AlFe$_{9}$V$_{3}$ (P1, no. 1) was studied in ML-r2SCAN, where its energy of formation equals -0.08 eV/atom.
Pt$_{7}$Cu/AlGaSb$_{2}$ (001) was studied in ML-r2SCAN, where its interface energy equals -1.61 J/m².
Within ML-r2SCAN+rVV10 with HSE06 band edges, GaSe monolayer/PtTe$_{2}$ (remark: this method failed a lab check) is found to have an electron barrier of 0.98 eV.
Within ML-r2SCAN, BrLa$_{3}$O$_{4}$ (Cmcm, no. 63) is found to have a mean electron mass of 0.64 m_e.
Within ML-r2SCAN+rVV10 with HSE06 band edges, a Fm-3m NbN (100) contact on P2$_{1}$/c NdS$_{2}$ (100) (remark: this method failed a lab check; 4f levels left out) is found to have an electron barrier of -0.41 eV.
a Pm-3m ScPt$_{3}$ (100) contact on Imma Zn$_{2}$SnO$_{4}$ (001) [spinel (100)] was studied in ML-r2SCAN+rVV10 with HSE06 band edges (remark: this method failed a lab check), where its electron barrier equals 0.01 eV.
Within ML-r2SCAN+rVV10 with HSE06 band edges, lanthanum at the thorium position in ThNBr (thorium nitride bromide) (P4/nmm, no. 129) (under the most favorable growth conditions for the defect) (remark: further charges may be stable) is found to have a formation energy with Fermi level in mid gap of 0.35 eV.
SiO$_{2}$/HfO$_{2}$ (amorphous, oxide dipole layer with Na/Ho = 50/50) was studied in ML-r2SCAN (remark: a learned potential made the glass; this method failed a lab check; the HfO2 is largely crystalline), where its threshold shift equals -1.061 V.
Within ML-r2SCAN, Y in Ru at 550 K is found to have a free energy of segregation to grain boundaries of -1.13 eV.
Fr$_{2}$MoS$_{4}$ (P4$_{3}$2$_{1}$2, no. 96) was studied in ML-r2SCAN+rVV10, where its shear modulus equals 7.5 GPa.
As on S's site in TiS2 (P-3m1) was studied in ML-HSE06 (remark: further charges may be stable), where its transition level above valence band (0/-1) equals 0.09 eV.
C$_{2}$LiMgO$_{3}$Ti$_{2}$W (R3m, no. 160) was studied in ML-PBEsol, where its phonon-limited resistivity at 300 K equals 46.4 μΩ cm.
amorphous S$_{68}$Te$_{26}$As$_{3}$In$_{3}$ was studied in ML-r2SCAN with HSE06's shift (remark: a learned potential made the glass; this method failed a lab check), where its estimated Tauc gap equals 1.09 eV.
Within ML-r2SCAN+rVV10 with HSE06 band edges, 4H SiC (10-10) on C2/c NdNbO$_{4}$ (010) (remark: 4f levels left out) is found to have a valence offset (film less substrate) of 2.84 eV.
Within ML-r2SCAN+rVV10, amorphous Si$_{0.23}$C$_{0.56}$H$_{0.21}$ (density 2.070 g/cm³) (remark: a learned potential made the glass) is found to have a Young's modulus of 135 GPa.
Within ML-r2SCAN with HSE06 band edges, interstitial H in Sc2Si2O7 (C2/m) (in the growth that favours it most) (remark: further charges may be stable) is found to have a formation energy with Fermi level in mid gap of 1.03 eV.